crystal; symmetry; case; theory; E_ads(Cl) from RPBE [eV]
SrIrO3; C2/c; (010) surface; ML-RPBE; -1.0